Estimates, from a fitted model

ML-estimated formation enthalpy [eV per atom]
Co₀.₈₂₈Cu₀.₉₂Ni₁.₂₄₂S₄: -0.45
BeCu₂: -0.07
Co₅Si₃: -0.45
CHf₂: -0.84
O₆SSi₂: -2.39
Eu₂O₇V₂: -3.05
CrMoS₆: -0.58
Ag₀.₆₅Te₀.₃₅: -0.12
Cl₆Cs₂NaPr: -2.49
GeH₆Zn (R3̄m, no. 166): 0.22
Si₃Yb₅: -0.71
AlGe₂KO₆: -2.41
Bi₂Sn₄Te₇: -0.30
Li₅Mg₂Mo₆N₂₃Zn₁₂: -0.49
CaCl₂K₁₂O₆: -1.66
Au₂Cd (P4/nmm, no. 129): -0.15
NbPt₀.₉₈Ag₁.₀₂: -0.29
F₂IK: -1.95
lithium aluminum disulfide: -1.50
LuPt: -1.18
Ag3NaSe2: -0.42
LaSc₂: -0.09
dipotassium hexafluorostannate: -2.98
BrErO: -3.28
Ti₀.₅Sn₀.₅H₁.₅ (Fm3̄m, no. 225): -0.21
ZnPdS3: -0.52
AlBr₁₃Co₂Cs₆: -1.63
Mo₁.₈₁Au₀.₁₉: 0.06
Co₂GaZn: -0.23
Co₃.₆₅Mo₉.₃₅: 0.00
BrCo₂Ge (Fm3̄m, no. 225): -0.29
Ce2N3: -1.61